Learned estimates of DFT results for materials that may not exist (not simulated directly)

amorphous Ga2O3/Nb2O5-doped Ta2O5 (12 mol% Ga2O3 and 9 mol% Nb2O5)
functional: ML-r2SCAN with HSE06's shift
remark: a learned potential made the glass; this method failed a lab check
predicted band gap energy by the Tauc method: 4.6 eV

amorphous As53S32Al15
functional: ML-r2SCAN with HSE06's shift
remark: a learned potential made the glass; this method failed a lab check
predicted band gap energy by the Tauc method: 1.4 eV

amorphous Al41Ti29Si21Ba9 oxide
functional: ML-r2SCAN with HSE06's shift
remark: a learned potential made the glass; this method failed a lab check
predicted band gap energy by the Tauc method: 4.5 eV

amorphous As69Sn22P9 oxide
functional: ML-r2SCAN with HSE06's shift
remark: a learned potential made the glass; this method failed a lab check
predicted band gap energy by the Tauc method: 3.9 eV